{"formula": "Ag(001)–Si-terminated RuSi(111) (caesium chloride type) interface", "xc": "ML-r²SCAN+rVV10", "remark": "this method failed a lab check", "W_adh (upper limit 2 × metal surface energy) [J/m^2]": 2.20}
{"formula": "CdTlSb", "sg": "R-3m, No. 166", "xc": "ML-r²SCAN", "ρ [g/cm^3]": 7.87}
{"formula": "U2W2C3", "sg": "C2/m", "xc": "ML-r²SCAN", "ρ_0 × λ [×10⁻¹⁶ Ω m²]": 25.0}
{"formula": "Ba5Bi2O2", "sg": "P4/mmm", "xc": "ML-HSE06 + spin-orbit coupling", "electron density-of-states effective mass [m_0]": 0.244}